Surrogate-model predictions for real and hypothetical materials (not simulated directly):

- Bi1 Nb3 O24 P6 (R3, rhombohedral): ML-r2SCAN meta-GGA static permittivity 13
- CaHgZn2Se4 (I-42m): ML-r2SCAN+rVV10 bulk modulus 53 GPa
- Pd(001) on TiO2-ended SrTiO3(001): ML-r2SCAN+rVV10 with HSE06 band edges electron barrier 0.8 eV
- Br1 H14 Hf17 N3 O4 (C2/c, monoclinic): ML-HSE06 hybrid DFT predicted band gap 0.0 eV
- K2PtS2(011)/MgO(100): ML-r2SCAN+rVV10 (remark: this method failed a lab check) work of separation 0.4 J/m²
- amorphous ZrO2 covered by crystalline Zr3W, with 7 interfacial O atoms per nm²: ML-r2SCAN meta-GGA (remark: a learned potential made the glass) unrelaxed work of separation 3.2 J/m²
- Hf1 O3 Rb2 (Pnma, orthorhombic): ML-r2SCAN meta-GGA predicted band gap 4.1 eV
- Pd3B(010) on top of GaSb(110): ML-r2SCAN+rVV10 with HSE06 band edges (remark: this method failed a lab check) electron barrier 0.6 eV
- Cl2 In2 O4 Re1 (Cmmm, orthorhombic): ML-r2SCAN+rVV10 predicted band gap 1.1 eV
- SnO2-ZnO-Al2O3-HfO2 glass (molar ratio 47.5:32:10.5:9.9): ML-r2SCAN+rVV10 (remark: a learned potential made the glass) density 6.2 g/cm³
- Ca1 Cu1 F1 S1 (P4/nmm, tetragonal), V_{Ca} defect, at the chemical potential limit most favorable to the defect: ML-r2SCAN with HSE06 band edges (remark: further charges may be stable) formation energy with Fermi level in mid gap -0.2 eV
- Re6RhB3 (P63mc): ML-r2SCAN meta-GGA shear modulus 167 GPa